Surrogate-model predictions

Within surrogate r2SCAN+rVV10, cubic NaCl (100) covered by tetragonal Zn3P2 (001) is found to have a separation work of 0.46 J/m^2. rhombohedral InSe (0001) covered by hexagonal PdTe (0001) was studied in surrogate r2SCAN+rVV10 (remark: this method failed a lab check: work of separation), where its separation work equals 0.86 J/m^2. Within surrogate r2SCAN+rVV10, C2/m Ni3Sn4(100) on Pm-3m TmMg(100) is found to have a separation work of 3.41 J/m^2. Within surrogate r2SCAN+rVV10, trigonal MgO2H2 (0001) covered by rhombohedral SrSn2As2 (0001) (remark: this method failed a lab check: work of separation) is found to have a separation work of 0.23 J/m^2. hexagonal LiPd (0001) covered by anti-ThCr2Si2-type Gd2BiO2 (101) was studied in surrogate r2SCAN+rVV10, where its separation work equals 1.58 J/m^2. trigonal Sc2C (0001) covered by tetragonal CuAu (101) was studied in surrogate r2SCAN+rVV10, where its separation work equals 3.37 J/m^2. P-AuBr (001) covered by tetragonal MoSi2 (001) was studied in surrogate r2SCAN+rVV10 (remark: this method failed a lab check: work of separation), where its separation work equals 0.53 J/m^2. Within surrogate r2SCAN+rVV10, Cd (0001) on top of TiAl-terminated Ti3AlC (001) (remark: this method has passed no lab check, and failed one on pairs that react) is found to have an ideal work of separation (W_sep) of 1.76 J/m^2. Within surrogate r2SCAN+rVV10, tetragonal LaOF (101) covered by FeB-type ZrGe (001) (remark: this method failed a lab check: work of separation) is found to have a separation work of 1.62 J/m^2. Within surrogate r2SCAN+rVV10, tetragonal CdZnTe2 (100) [zincblende (110)] covered by cubic CoSi2 (110) (remark: this method failed a lab check: work of separation) is found to have a separation work of 1.03 J/m^2. cubic CoAl (110) covered by TaN (10-10) [P-6m2] was studied in surrogate r2SCAN+rVV10, where its separation work equals 2.46 J/m^2. orthorhombic GeAsSe (001) covered by CsCl-type TbMg (100) was studied in surrogate r2SCAN+rVV10 (remark: this method failed a lab check: work of separation), where its separation work equals 2.71 J/m^2. hexagonal LaSeF (0001) covered by cubic CoGa (111) was studied in surrogate r2SCAN+rVV10 (remark: this method failed a lab check: work of separation), where its separation work equals 1.16 J/m^2. tetragonal Nb5Ge3 (101) covered by body-centered cubic Na (111) was studied in surrogate r2SCAN+rVV10, where its separation work equals 1.33 J/m^2. Within surrogate r2SCAN+rVV10, P42/mnm FeF2(001) on I41/a HfGeO4(001) is found to have a separation work of 1.5 J/m^2. Within surrogate r2SCAN+rVV10, Pm-3m ScPt3(110) on Pnnm FeP2(001) (remark: this method failed a lab check: work of separation) is found to have a separation work of 3.55 J/m^2. Fm-3m LaTe(100) on Pnma BaSi2O5(100) was studied in surrogate r2SCAN+rVV10 (remark: this method failed a lab check: work of separation), where its separation work equals 0.64 J/m^2. Within surrogate r2SCAN+rVV10, cubic RhSi (100) covered by hexagonal NbAu2 (11-20) is found to have a separation work of 3.17 J/m^2. Within surrogate r2SCAN+rVV10, P63/mmc PdTe(10-10) on P4/mmm TiAlN2(001) [rock salt (100)] is found to have a separation work of 1.59 J/m^2. Within surrogate r2SCAN+rVV10, α-W (100) covered by orthorhombic VB (001) is found to have a separation work of 5.89 J/m^2. Within surrogate r2SCAN+rVV10, I41md TaP(103) on Pm-3n Mo3Ga(100) is found to have a separation work of 3.19 J/m^2. Within surrogate r2SCAN+rVV10, tetragonal Hf2Ge (112) covered by cubic YB12 (111) is found to have a separation work of 5.11 J/m^2. cubic SrCl2 (111) covered by trigonal CaMg2As2 (10-11) was studied in surrogate r2SCAN+rVV10, where its separation work equals 0.34 J/m^2. Within surrogate r2SCAN+rVV10, trigonal MgBr2 (0001) covered by hexagonal Zr (10-11) (remark: this method failed a lab check: work of separation) is found to have a separation work of 0.49 J/m^2. F-43m CdSe(110) on F-43m BeSe(110) was studied in surrogate r2SCAN+rVV10, where its separation work equals 0.27 J/m^2. tetragonal ZnCN2 (110) covered by tetragonal Pt2Si (100) was studied in surrogate r2SCAN+rVV10 (remark: this method failed a lab check: work of separation), where its separation work equals 0.72 J/m^2. Within surrogate r2SCAN+rVV10, tetragonal Ca4As2O (001) covered by CsCl-type ErMg (111) (remark: this method failed a lab check: work of separation) is found to have a separation work of 1.25 J/m^2. Within surrogate r2SCAN+rVV10, cubic RuTe2 (100) covered by cubic V3Si (100) (remark: this method failed a lab check: work of separation) is found to have a separation work of 2.77 J/m^2. Pnma NiSi(001) on Fd-3m MgCu2(100) was studied in surrogate r2SCAN+rVV10, where its separation work equals 3.37 J/m^2. Within surrogate r2SCAN+rVV10, face-centered cubic Au (110) covered by tetragonal Ta2Si (101) is found to have a separation work of 3.36 J/m^2. hexagonal Cd (0001) covered by tetragonal Ti2N (110) was studied in surrogate r2SCAN+rVV10, where its separation work equals 2.67 J/m^2. P4/nmm LaCuOS(001) on I-42d CuGaSe2(110) was studied in surrogate r2SCAN+rVV10, where its separation work equals 0.88 J/m^2.